Properties predicted by machine learning for known or invented materials (not first-principles results):

RbCaN (rubidium calcium nitride) [P4/nmm, tetragonal] by ML-r2SCAN+rVV10 shifted to the HSE06 gap -> ideal solar cell efficiency η (thickness L = 0.5 μm, direct absorption) 7.7 %
Sr$_{3}$IBr$_{5}$ [Cmmm, orthorhombic] by ML-r2SCAN+rVV10 shifted to the HSE06 gap -> ideal solar cell efficiency η (thickness L = 0.5 μm, direct absorption) 0.0 %
Ac$_{4}$VOSe$_{6}$ [P6$_{3}$mc, hexagonal] by ML-r2SCAN shifted to the HSE06 gap -> ideal solar cell efficiency η (thickness L = 0.5 μm, direct absorption) 3.5 %
C$_{19}$H$_{13}$IN$_{2}$O$_{2}$ [P2$_{1}$, monoclinic] by ML-r2SCAN+rVV10 shifted to the HSE06 gap -> ideal solar cell efficiency η (thickness L = 0.5 μm, direct absorption) 1.2 %